Compound  Space group  Theory  Result
Ba6Te3Se5O10  P-6m2, #187  ML-r²SCAN  distance to the next conduction band 0.17 eV
AgHf2Rh4Ti  P4/mmm, #123  ML-r²SCAN  cohesive energy 6.06 eV/atom